Surrogate-model predictions (not simulated directly):

We ran ML-r2SCAN on a (100) slab of monoclinic NbON in C2/m, #12 and found that its E_surf is 0.9 J m-2. When a (001) slab of orthorhombic Hf3Sc in Cmcm, #63 is calculated with ML-r2SCAN, the E_surf is 1.9 J m-2. When a (0001) slab of rhombohedral LuKO2 in R-3m, #166 is calculated with ML-r2SCAN, the E_surf is 0.8 J m-2. We ran ML-r2SCAN on a (001) slab of orthorhombic CrYSi2 in Cmcm, #63 and found that its E_surf is 1.4 J m-2. When the (121) surface of Na2BeO2 in Ibam is calculated with ML-r2SCAN, the E_surf is 0.7 J m-2. When a (112) slab of tetragonal NbTi2 in I4/mmm, #139 is calculated with ML-r2SCAN, the E_surf is 2.0 J m-2. When a (0001) slab of trigonal ReTi6Zr3B7 in P3m1, #156 is calculated with ML-r2SCAN, the E_surf is 2.1 J m-2. We ran ML-r2SCAN on a (100) slab of orthorhombic InCo4 in Cmcm, #63 and found that its E_surf is 1.4 J m-2. When a (210) slab of tetragonal Zn3MoZr4 in P4/mmm, #123 is calculated with ML-r2SCAN, the E_surf is 2.0 J m-2. When a (20-21) slab of hexagonal Al2Mg in P6/mmm, #191 is calculated with ML-r2SCAN+rVV10, the E_surf is 1.0 J m-2. We ran ML-r2SCAN+rVV10 on the (100) surface of NpCrBiAsO4 in P21/m and found that its E_surf is 0.7 J m-2. When a (110) slab of cubic In2YLa in Fm-3m, #225 is calculated with ML-r2SCAN, the E_surf is 0.9 J m-2. We ran ML-r2SCAN on the (001) surface of Y2ScInN in P4/mmm and found that its E_surf is 1.3 J m-2. When a (10-11) slab of hexagonal Rb13H3Se6O26 in P-6c2, #188 is calculated with ML-r2SCAN, the E_surf is 0.3 J m-2. When a (100) slab of monoclinic Ga3Pt8Y3 in C2/m, #12 is calculated with ML-r2SCAN+rVV10, the E_surf is 1.6 J m-2. We ran ML-r2SCAN on a (110) slab of tetragonal LiRbTeO4 in I-4, #82 and found that its E_surf is 0.4 J m-2. We ran ML-r2SCAN+rVV10 on a (0001) slab of rhombohedral Bi2KSe4 in R-3m, #166 and found that its E_surf is 0.2 J m-2. When a (021) slab of orthorhombic Ru2PtNi2 in Cmcm, #63 is calculated with ML-r2SCAN, the E_surf is 2.4 J m-2. When a (131) slab of orthorhombic Al2Ga7Mg12 in Cmmm, #65 is calculated with ML-r2SCAN, the E_surf is 0.7 J m-2. We ran ML-LDA on the (051) surface of V12Al3Ge in Pmmm and found that its E_surf is 2.7 J m-2. We ran ML-r2SCAN+rVV10 on a (110) slab of triclinic Ba14Li7Pa7B2WS39 in P-1, #2 and found that its E_surf is 0.6 J m-2. When a (150) slab of orthorhombic Fe2Se3 in Imm2, #44 is calculated with ML-r2SCAN+rVV10, the E_surf is 0.5 J m-2. We ran ML-r2SCAN on a (001) slab of monoclinic AlYBr6 in C2/m, #12 and found that its E_surf is 0.0 J m-2. We ran ML-r2SCAN on a (121) slab of tetragonal CdSrH4 in I4_1/a, #88 and found that its E_surf is 0.4 J m-2.